Surrogate-model predictions

We ran ML-r2SCAN+rVV10 on ScNi2(111) with a platinum ditelluride (0001) overlayer and found that its ideal work of separation is 2.27 J m-2.
When Cmc21 WP2(010) on P21/c Ba2TiO4(001) is calculated with ML-r2SCAN+rVV10 (remark: this method failed a lab check: work of separation), the ideal work of separation is 0.55 J m-2.
We ran ML-r2SCAN+rVV10 on Fm-3m Au(100) on P41212 Ti5Si4(001) and found that its ideal work of separation is 3.51 J m-2.
We ran ML-r2SCAN+rVV10 on technetium(10-10) with a zirconium dodecaboride (100) overlayer and found that its ideal work of separation is 4.65 J m-2.
We ran ML-r2SCAN+rVV10 on Im-3m Nb(111) on Pnma Ir2Si(001) and found that its ideal work of separation is 5.31 J m-2.
We ran ML-r2SCAN+rVV10 on SrGa4(101) with a NbIr(100) overlayer and found that its ideal work of separation is 3.46 J m-2.
We ran ML-r2SCAN+rVV10 on xenon(110) with a titanium dioxide (101) [I41/amd] overlayer and found that its ideal work of separation is 0.15 J m-2.
We ran ML-r2SCAN+rVV10 on MnIr(110) with a Ti3InN(100) overlayer and found that its ideal work of separation is 4.21 J m-2.
We ran ML-r2SCAN+rVV10 on nickel monosilicide (111) with a dinickel germanide (001) overlayer and found that its ideal work of separation is 4.51 J m-2.
When titanium diantimonide (110) with a niobium tetratelluride (111) overlayer is calculated with ML-r2SCAN+rVV10, the ideal work of separation is 1.23 J m-2.
When I4/mcm TiSb2(112) on P-3m1 SnS2(0001) is calculated with ML-r2SCAN+rVV10 (remark: this method failed a lab check: work of separation), the ideal work of separation is 0.61 J m-2.
We ran ML-r2SCAN+rVV10 on Ta(110) on Al2SiO5(001) (andalusite structure) (remark: this method failed a lab check: a work of adhesion's change between two substrates) and found that its ideal work of separation is 1.61 J m-2.
When barium oxide (100) with an Ir3Si4(100) overlayer is calculated with ML-r2SCAN+rVV10 (remark: this method failed a lab check: work of separation), the ideal work of separation is 1.23 J m-2.
When I4/mmm Gd2BiO2(103) on P63/mcm Zr5Si3(10-11) is calculated with ML-r2SCAN+rVV10, the ideal work of separation is 2.19 J m-2.
We ran ML-r2SCAN+rVV10 on ScAuSn(110) with a molybdenum digermanide (001) overlayer (remark: this method failed a lab check: work of separation) and found that its ideal work of separation is 2.72 J m-2.
We ran ML-r2SCAN+rVV10 on Fd-3m C(111) on Pnma Ca2Ge(100) and found that its ideal work of separation is 1.83 J m-2.
We ran ML-r2SCAN+rVV10 on La3TaO7(110) with an antimony triiodide (0001) overlayer and found that its ideal work of separation is 0.42 J m-2.
We ran ML-r2SCAN+rVV10 on chromium(110) with an iridium oxide (110) overlayer and found that its ideal work of separation is 4.76 J m-2.
When Cd(0001) on W5Si3(101) (W5Si3 structure) is calculated with ML-r2SCAN+rVV10 (remark: this method has passed no lab check, and failed one on pairs that react), the ideal work of separation is 2.18 J m-2.
When magnesium hydride (100) with a gadolinium niobate (010) overlayer is calculated with ML-r2SCAN+rVV10, the ideal work of separation is 0.94 J m-2.
We ran ML-r2SCAN+rVV10 on trinickel phosphide (110) with a dihafnium sulfide (0001) overlayer and found that its ideal work of separation is 4.38 J m-2.
When Co2MnGa(111) with a TiAlN2(001) [rock salt (100)] overlayer is calculated with ML-r2SCAN+rVV10, the ideal work of separation is 3.64 J m-2.
We ran ML-r2SCAN+rVV10 on Pnma Co2Si(100) on P42/mmc PtS(101) (remark: this method failed a lab check: work of separation) and found that its ideal work of separation is 3.11 J m-2.
When lithium iodide (110) with a sodium bromide (100) overlayer is calculated with ML-r2SCAN+rVV10, the ideal work of separation is 0.24 J m-2.